Predictions of a model fitted to DFT for possibly hypothetical materials (not first-principles results)

Within ML-r2SCAN+D3, amorphous Ge7Sb25Se42S26 (at.%) (remark: a learned potential made the glass) is found to have a predicted gap without tail states of 1.51 eV.

Within ML-DFT-HSE06, amorphous Si17As20Te63 (at.%) (remark: a learned potential made the glass) is found to have a predicted gap without tail states of 1.53 eV.

amorphous Ga8Ge10Te82 (at.%) was studied in ML-r2SCAN+D3 (remark: a learned potential made the glass), where its predicted gap without tail states equals 0.91 eV.

Within ML-r2SCAN+D3, amorphous Si21As49Se30 (at.%) (remark: a learned potential made the glass) is found to have a predicted gap without tail states of 1.67 eV.

Within ML-r2SCAN+D3, amorphous Ge41Te59 (at.%) (remark: a learned potential made the glass) is found to have a predicted gap without tail states of 0.90 eV.

amorphous Sb37S63 was studied in ML-DFT-HSE06 (remark: a learned potential made the glass), where its predicted gap without tail states equals 2.19 eV.

amorphous Ga10As2Te77Sb11 was studied in ML-r2SCAN+D3 (remark: a learned potential made the glass), where its predicted gap without tail states equals 0.90 eV.

Within ML-DFT-r2SCAN, amorphous Si39Al39Sc17La5 oxynitride with 11% N (remark: a learned potential made the glass) is found to have a predicted gap with tail states of 3.55 eV.